{"formula": "ThHAsO₄", "sg": "No. 1", "xc": "ML-DFT (r2SCAN)", "hydrostatic piezoelectric strain coefficient (magnitude) [pC/N]": 2.79}
{"formula": "GaCr3(BO3)4", "sg": "R32", "xc": "ML-r2SCAN+U", "splitting between the top valence band and the next same-spin band [eV]": 0.078}
{"formula": "Y2CuNiSn3Pt2", "sg": "C2/m", "xc": "ML-DFT (r2SCAN)", "ρ [g cm⁻³]": 9.8}
{"formula": "V3TeBr4Cl3", "sg": "P1", "xc": "ML-r2SCAN+U+rVV10 shifted to the HSE06 gap", "direct optical absorption onset E_onset at 1 μm⁻¹ [eV]": 1.87}
{"formula": "Ag₄Zn₂Al₃", "sg": "No. 12", "xc": "ML-DFT (r2SCAN)", "Im ε_inter at ħω = 1 eV": 43.1}
{"formula": "SrScIrO₆", "sg": "No. 2", "xc": "ML-r2SCAN shifted to the HSE06 gap", "n(589 nm)": 2.80}
{"formula": "YV₄CrFe₇", "sg": "No. 46", "xc": "ML-DFT (r2SCAN)", "Im ε_inter at ħω = 3 eV": 19.8}
{"formula": "MnPt₉Al₂", "sg": "No. 123", "xc": "ML-DFT (r2SCAN)", "elastic constant C44 [GPa]": 113.8}
{"formula": "Cu2HgGeTe4", "sg": "Pmn21", "case": "at 300 K", "xc": "ML-DFT (r2SCAN)", "90% quantile of the κ_L-weighted phonon frequency distribution [cm⁻¹]": 66.3}
{"formula": "Zr₄AlSi₄", "sg": "No. 12", "xc": "ML-DFT (r2SCAN)", "remark": "probably metallic, and in good metals electrons carry most of the heat", "lower limit of lattice thermal conductivity [W/mK]": 1.28}
{"formula": "La₂Pd₂Au₃", "sg": "No. 12", "xc": "ML-DFT (r2SCAN)", "minimum unscreened plasma energy over polarizations [eV]": 2.93}
{"formula": "K2BaFe6O11", "sg": "C2/c", "xc": "ML-r2SCAN+U", "largest on-site spin moment (sphere-integrated) [Bohr magnetons]": 3.72}